Machine-learning estimates for possibly hypothetical materials (not calculations)

We ran ML-r2SCAN on Sr3Au2Ga9 (Immm) and found that its formation enthalpy is -0.48 eV atom⁻¹.
When Re(0001) on a ZnO(11−20) (wurtzite type) substrate is calculated with ML-r2SCAN+rVV10 (remark: this method failed a lab check), the interface separation energy is 1.87 J/m2.
When amorphous Y32Ti32Hf26Zr10 oxide is calculated with ML-r2SCAN+rVV10 (remark: a learned potential made the glass), the ΔEf is -3.67 eV atom⁻¹.
We ran ML-r2SCAN on MgMo3S4 (P-1) (remark: without LO-TO splitting) and found that its ω_max(Γ) is 424 cm^-1.
When K2Li2PbO4 (C2/m) is calculated with ML-r2SCAN, the predicted bandgap is 2.15 eV.
When amorphous Sn–Ge–S (11 at.% Sn, 29 at.% Ge and 60 at.% S) is calculated with ML-r2SCAN+rVV10 (remark: a learned potential made the glass), the mass density is 3.43 g/cm^3.
When rhombohedral Al2O3(11-23) with a RuSb2(010) overlayer is calculated with ML-r2SCAN+rVV10 (remark: this method failed a lab check), the work of separation per unit area is 0.64 J/m2.
We ran ML-HSE06 on Li(NO3)2·2H2O (P21/c) and found that its high-frequency dielectric constant is 2.30.